{"compound": "CdSe(10-10) (P6₃mc)/PbBrF(001) (P4/nmm) interface", "method": "ML-r2SCAN+rVV10 with HSE06 band edges", "valence band offset Ev(film) − Ev(substrate) [eV]": 1.51}
{"compound": "non-crystalline Mg-S-Ge-As (33 at.% S, 13 at.% Ge and 4 at.% As, balance Mg)", "method": "ML-r2SCAN+rVV10", "remark": "a learned potential made the glass", "formation energy per atom (E_form) [eV atom⁻¹]": -1.03}
{"compound": "MgSe₀.₆₂₅Te₀.₃₇₅/Zn₀.₈₇₅Mg₀.₁₂₅Te heterojunction on GaSb(001)", "method": "ML-HSE06 + spin-orbit coupling", "remark": "this method failed a lab check", "valence band offset Ev(first layer) − Ev(second layer) [eV]": -0.95}
{"compound": "CdS(0001)/TiPdGe interface", "method": "ML-DFT-r2SCAN", "interfacial energy [J m⁻²]": -0.01}
{"compound": "AlGaN₂(0001)/Ta₂Si interface", "method": "ML-r2SCAN with HSE06 band edges", "remark": "this method failed a lab check", "barrier height ΦBn [eV]": 1.04}
{"compound": "amorphous Hf58Si36Ti6 oxide", "method": "ML-r2SCAN with HSE06's shift", "remark": "a learned potential made the glass; this method failed a lab check", "estimated E_Tauc [eV]": 4.66}
{"compound": "bilayer Cu5P2Te4", "method": "ML-r2SCAN+rVV10", "remark": "this method failed a lab check", "work of adhesion [J m⁻²]": 0.370}
{"compound": "amorphous Mo40Al25Hf23Sc12 oxide", "method": "ML-r2SCAN+rVV10", "remark": "a learned potential made the glass", "dens. [g cm⁻³]": 5.56}
{"compound": "Cu2 H10 N14 Sn3", "space_group": "#2", "method": "ML-r2SCAN+rVV10", "G [GPa]": 13.7}
{"compound": "Hf1 Li4 Lu2 Se7", "space_group": "#7", "method": "ML-r2SCAN+rVV10", "G [GPa]": 29.8}
{"compound": "Fe3 Gd1 O12 Sc4", "space_group": "#155", "method": "ML-DFT-HSE06", "high-frequency dielectric constant": 4.65}
{"compound": "non-crystalline SiScON (34 at.% Si, 4.2 at.% Sc, 37.1 at.% O and 24.7 at.% N)", "method": "ML-r2SCAN+rVV10", "remark": "a learned potential made the glass", "dens. [g cm⁻³]": 2.76}
{"compound": "Al1 P5 Zn2", "space_group": "#82", "method": "ML-DFT-r2SCAN", "G [GPa]": 48.6}
{"compound": "CsCa3SiAs", "space_group": "P4/nmm", "system": "(001) surface", "method": "ML-DFT-r2SCAN", "surface energy γ [J m⁻²]": 0.11}
{"compound": "Br3 Eu1 Tl1", "space_group": "#63", "method": "ML-r2SCAN+rVV10", "hole mass [m_e]": 37}
{"compound": "(13-1)-oriented Mg1 Mn3 O8 Ti1 surface", "space_group": "#8", "system": "from the bulk band edges", "method": "ML-r2SCAN+U", "ionisation energy [eV]": 6.12}